C₈H₁₃N₂O₅P (Pc), pair of N_P and P_N antisite defects, charge: 0 | ML-r²SCAN | formation energy of a pair of neighbouring anti-site defects: 6.93 eV
NbTa₃Sc₈Ho₁₂N₂₄ (C2/m) | ML-GGA-PBEsol (remark: 4f levels left out) | predicted electronic band gap: 0.00 eV
MgBi2 (I4/mmm) | ML-r2SCAN+rVV10 | compression modulus: 42.5 GPa
film of trigonal BaMg₂Sb₂(0001) on monoclinic B₄C(010) | ML-r2SCAN+rVV10 (remark: this method failed a lab check) | work of separation per unit area: 2.17 J/m^2